Estimates, from a fitted model

# ML-estimated band gap [eV]
Ga4SiC4: 2.01
Al0.97In0.03C3NS2I5 (space group P-1): 2.26
Zr0.66Ti0.34S3: 1.51
Ni0.75Pt0.25Ge2P3: 0.67
Ba(ZnN)2: 1.42
Na2CdGeSe4: 2.38
AlAgTeSe: 2.31
CeCr0.96Fe0.04S3: 0.70
RbGaTe3O8: 3.93
KPrCdSe3: 2.44
BaCdGeS4: 3.31
BaMg2As2: 1.55
CsTa3Si0.2Se1.8O12: 3.93
EuCdGe0.98Si0.02O4: 2.81
Cs0.9Na0.1MnAs: 1.00
Cu3NbS3.54Se0.46: 2.47
CoSiAg3HgS6: 1.63
SnP2Se3O3: 2.64
SnTe0.97S0.03: 0.23
Gd3.8Sc0.2S6: 2.34
ZnYb2Se4: 1.82
B0.77In0.23As0.7Sb0.3: 1.26
K2Gd6C3Br8: 0.97
BaSnGeO5: 3.98